ML-r2SCAN with HSE06 band edges predicts that a film of LuSi on diamond(001) (remark: this method failed a lab check) has an n-type barrier height of 4.32 eV.
ML-r2SCAN with HSE06 band edges gives a film of MgRh on AlN(10-10) (remark: this method failed a lab check) an n-type barrier height of 2.99 eV.